Estimated by a model fitted to DFT

[surrogate r2SCAN+rVV10] Fm-3m LaTe(100)/P-3m1 SnSe2(0001) (remark: this method failed a lab check: work of separation): work per unit area to separate the interface into two free surfaces = 1.54 J m-2
[surrogate r2SCAN+rVV10] Im-3m Mo(110)/C2/c NdNbO4(22-1) (remark: this method failed a lab check: work of separation): work per unit area to separate the interface into two free surfaces = 1.82 J m-2
[surrogate r2SCAN+rVV10] Pmmn RuB2(110) on Fd-3m NdPt2(100): work per unit area to separate the interface into two free surfaces = 3.25 J m-2
[surrogate r2SCAN+rVV10] C2/m NbAs2(20-1)/Fm-3m MgS(100) (remark: this method failed a lab check: work of separation): work per unit area to separate the interface into two free surfaces = 0.42 J m-2
[surrogate r2SCAN+rVV10] Fm-3m Ir(110)/P6_3/mmc Lu(0001): work per unit area to separate the interface into two free surfaces = 5.62 J m-2
[surrogate r2SCAN+rVV10] P213 PdGa(100) on Pm-3m SrTiO3(100) (remark: this method failed a lab check: work of separation): work per unit area to separate the interface into two free surfaces = 1.01 J m-2
[surrogate r2SCAN+rVV10] P6_222 CrSi2(10-10)/Imma Zn2SnO4(100) [spinel (110)]: work per unit area to separate the interface into two free surfaces = 2.59 J m-2
[surrogate r2SCAN+rVV10] P4_2/mnm TaO2(110)/R-3m KErS2(0001) (remark: this method failed a lab check: work of separation): work per unit area to separate the interface into two free surfaces = 0.32 J m-2
[surrogate r2SCAN+rVV10] I4/mmm TiH2(112)/P4_2/mnm MoO2(101): work per unit area to separate the interface into two free surfaces = 2.35 J m-2
[surrogate r2SCAN+rVV10] Pm-3m TbZn(100)/Pnma NiSi(001): work per unit area to separate the interface into two free surfaces = 3.49 J m-2
[surrogate r2SCAN+rVV10] Pnma ScAlO3(001)/Pnnm RuP2(010): work per unit area to separate the interface into two free surfaces = 1.52 J m-2
[surrogate r2SCAN+rVV10] P6_3/mmc PtSn(10-10)/Pmmn TaNi3(010): work per unit area to separate the interface into two free surfaces = 3.23 J m-2